According to ML-r²SCAN, a dilute Ba solute in Co (Pm-3n) has an enthalpy of solution from the pure element of 5.53 eV. At the ML-r²SCAN level, neutral v_Ru in MoRu3 (P63/mmc) (Ru-rich) shows an E_form of 2.85 eV. According to ML-HSE06, TiAuP (P21/m) has a predicted bandgap energy of 0.00 eV. At the ML-r²SCAN level, the (011) facet of K2BaSn (Pmmn) shows a work function φ of 1.94 eV. According to ML-r²SCAN, Ca4In3Ga3Ge2 (Fmmm) has a plasma frequency of 3.34 eV. At the ML-HSE06 level, N_Li in LiCN5H2 (P21/c) (remark: further charges may be stable) shows a (0/+) donor level above the valence band of 1.81 eV. At the ML-HSE06 level, CsAg2VO4 (I-42m) shows a predicted bandgap energy of 2.96 eV. At the ML-r²SCAN level, the (0001) facet of FrRb2As (P-3m1) shows an ionization energy of 1.60 eV.